Machine-learning estimates, not calculations

formula  space group  case  functional  result
4H-SiC  -  chlorine atom occupying a carbon site beside aluminum in place of one silicon atom  surrogate HSE06  Fermi-level-dependent binding energy at the valence band's top 1.91 eV
monoclinic HfO2  P21/c  complex formed by a H interstitial defect and a vanadium interstitial defect  ML-HSE06  E_bind for (H(i)-vanadium(i))× formed from H(i)′ + vanadium(i)• (> 0 is attractive) 1.07 eV
monoclinic ZrO2  -  Be at a Zr site paired with La in place of one Zr atom  estimated HSE06  fixed-charge binding energy (q = -3) 0.28 eV
silicon  -  Pd_Si-F_i pair  estimated HSE06  binding energy evaluated at the valence band's top 0.4 eV
corundum (Al2O3)  -  nearest-neighbor pair of a Sr_Al substitution and a Sn_Al substitution  surrogate HSE06  reaction energy gain for Sn_Al(+1) + Sr_Al(-1) → Sn_Al–Sr_Al(0) 0.62 eV